These notes report only estimates from a machine-learned model of what the named methods would give, not calculations or measurements. Some random noise has been added.

For reference, the ML-predicted r²SCAN+rVV10 work of separation (relaxed separated slabs minus the joined interface, per unit area, with the impurity on its preferred side) for Cu(111) deposited over titanium at a coverage of 1/3 ML on HfSiO4(100) (zircon type) (remark: this method failed a lab check: a work of adhesion's change between two substrates) is 1.6 J/m².
Estimated association energy (neutral defects, energy released on pairing) for a Te atom occupying an As lattice site complexed with a B interstitial (Te_{As}–B_{i}) in CuAu-I ordered InGaAs2 (P-4m2, modeled as an ordered alloy) (ML-predicted DFT-HSE06): about 0.2 eV.
For reference, the ML-predicted DFT-HSE06 binding energy of the complex (isolated defects minus complex) for neutral pair from neutral constituents for a Ca–Fe defect pair (Ca_Mg–Feᵢ) in rock salt MgO is 1.24 eV.
Estimated bulk-to-interface transfer energy (dopant energy at the best interface site minus that in the semiconductor) for one arsenic atom in place of a host Si atom at the interface between RhSi (FeSi type) and SiGe(001) (remark: an idealized interface) (ML-predicted DFT-r2SCAN): -1.0 eV.
What does ML-predicted DFT-r2SCAN give for the relaxed separation work of the Rh(111)/TiN(001) (rock salt type) stack with fluorine at 0.60 monolayer coverage between the layers (remark: not checked against measurements)? about 0.4 J/m².
If ML-predicted DFT-HSE06 is used for the La-Co pair (La(Ge)–Co(i)) in diamond-cubic Ge (Fd-3m, No. 227), the resulting binding energy (positive if they attract) (between neutral defects) is 2.0 eV.
Here the E<sub>b</sub> for neutral pair from neutral constituents (isolated defects minus complex) for the Re<sub>Si</sub>–Fe<sub>i</sub> complex in Si (elemental silicon) is given by ML-predicted DFT-HSE06 as about 1.7 eV.
Next is one titanium atom in an interstitial position at the interface that Si(001) forms with NbS (remark: an idealized interface), where ML-predicted DFT-r2SCAN puts the energy of segregation (dopant at the optimal interface site minus dopant in the semiconductor) at -1.72 eV.
Density functional theory with ML-predicted DFT-r2SCAN puts the relaxed separation work for the Os(0001)-on-PbF2(110) (fluorite type) interface carrying nitrogen at 13.2 atoms per nm² (remark: not checked against measurements) at 0.2 J/m².
Applied to a defect pair of Na in an interstitial position and Au in an interstitial position (Na_i–Au_i) in ZB InP, ML-predicted DFT-HSE06 gives the binding energy (positive if they attract) (between neutral defects) as 1.5 eV.
The ML-predicted DFT-HSE06 functional places the attachment energy (one extra neutral interstitial joining a neutral cluster, positive if bound) for a single aluminum interstitial trapped by a vacancy whose nearest neighbours include three Se in silicon at 2.2 eV.
Q: What is the ML-predicted r²SCAN+rVV10 interfacial work of separation for Cd(0001) in contact with B-terminated NbB2(0001) (aluminium diboride type) across an interface containing 5.2e14 aluminum atoms per square centimetre (remark: this method has passed no lab check, and failed one on pairs that react)? A: 1.9 J/m².
For the interfacial work of separation (both surfaces relaxed, impurity retained by the one that binds it more strongly) of Al2O3(0001) (corundum structure) covered first with 8.9e14 atoms/cm² of hydrogen and then with Cu(111) (remark: not checked against measurements), ML-predicted DFT-r2SCAN yields 0.46 J/m².
